| crystal | space group | functional | remark | result |
|---|---|---|---|---|
| interface of Al0.125In0.875P with Cd0.5625Zn0.4375Se (substrate: InP(001)) | - | ML-HSE06+SOC | this method failed a lab check | electron barrier from the first layer into the second layer -0.26 eV |
| (0001)-oriented Zr2Cr3Re surface | R-3m | ML-r2SCAN | - | vacuum work function 2.98 eV |